Properties predicted by machine learning for materials that may not exist.

Calculations on the (0001) surface of rhombohedral Gd2BaC2O6 [#166] with ML-r²SCAN yield an E_surf of 0.5 J/m².
With ML-r²SCAN, we obtain for tetragonal RuYb2C2 [#139] a plasma energy ħω_p of 2.4 eV.
With ML-r2SCAN+rVV10, we obtain for Fr2LiBiBr6 [Pc] (at 300 K) a κL (isotopically pure) of 0.28 W/m-K.
With ML-r2SCAN with HSE06's shift, we obtain for amorphous Sb15Ge25As6Se54 (remark: a learned potential made the glass; this method failed a lab check) an estimated optical band gap (Tauc) of 1.2 eV.
Calculations on rhombohedral Pd3Ag8NiCo4Ba32 [#160] with ML-r²SCAN yield a plasma energy ħω_p of 1.2 eV.
With ML-r²SCAN, we obtain for orthorhombic Mn4ScSi2 [#65] a formation enthalpy of -0.4 eV per atom.
Calculations on amorphous Si0.483C0.367N0.15:H (40 at.% H, mass density 2.406 g cm⁻³) with ML-r2SCAN+rVV10 (remark: a learned potential made the glass) yield a formation energy per atom of -0.2 eV per atom.
Calculations on H at an interstitial site (H_{i}) in orthorhombic calcium oxalate (CaC2O4) [#53] with ML-HSE (remark: further charges may be stable) yield a transition level ε(0/+) measured from the VBM of 3.2 eV.